Properties predicted by machine learning for real and hypothetical materials

orthorhombic Cd3 In3 Nb2 [Pmmm, no. 47] was studied in ML-r2SCAN meta-GGA, where its bulk resistivity at room temperature equals 14.6 μΩ·cm.
Within ML-r2SCAN meta-GGA, tetragonal P1 Pt4 [P4/nmm, no. 129] is found to have a bulk resistivity at room temperature of 17.1 μΩ·cm.